Estimates for ideal, clean interfaces

Compound; Functional; Work of separation [J/m²]
cubic NbRuSb(100) on a cubic SrSe(100) substrate; ML-r2SCAN+rVV10; 1.3